ML estimates for materials that may not exist:

ML-r²SCAN run on ScNiSi on AlAs(110) finished: energy per unit interface area = 0.6 J m⁻²
ML-r²SCAN run on TaNi₂Ga/InGaAs₂ (110) interface finished: energy per unit interface area = 0.9 J m⁻²
ML-r²SCAN run on RuO₂/CdS (0001̄) interface finished: energy per unit interface area = 0.2 J m⁻²
ML-r²SCAN run on YAs/AlN (101̄0) interface finished: energy per unit interface area = 2.2 J m⁻²
ML-r²SCAN run on YB₁₂/α-Ga₂O₃ (112̄0) interface finished: energy per unit interface area = -2.0 J m⁻²
ML-r²SCAN run on Rh₂P/In₂AsP (110) interface finished: energy per unit interface area = 0.8 J m⁻²
ML-r²SCAN run on ZrPt₃/ZnO (0001̄) interface finished: energy per unit interface area = 0.4 J m⁻²
ML-r²SCAN run on Rh/InAlP₂ (001) interface finished: energy per unit interface area = -1.2 J m⁻²
ML-r²SCAN run on Ir₂Si/Cd₂SeTe (110) interface finished: energy per unit interface area = 1.2 J m⁻²
ML-r²SCAN run on ZrIr₃/InAlP₂ (001) interface finished: energy per unit interface area = 0.2 J m⁻²
ML-r²SCAN run on TaRh₃/AlN (0001̄) interface finished: energy per unit interface area = 2.4 J m⁻²
ML-r²SCAN run on Pd₂Si/diamond (110) interface finished: energy per unit interface area = 4.6 J m⁻²
ML-r²SCAN run on PtGa₂/InAlP₂ (001) interface finished: energy per unit interface area = 0.8 J m⁻²
ML-r²SCAN run on YRh₂/GaN (101̄0) interface finished: energy per unit interface area = 0.9 J m⁻²
ML-r²SCAN run on LaIr5 on Si(001), with segregated Pt finished: energy per unit interface area = -1.7 J m⁻²
ML-r²SCAN run on Pd2B on β-Ga2O3(001) finished: energy per unit interface area = 1.1 J m⁻²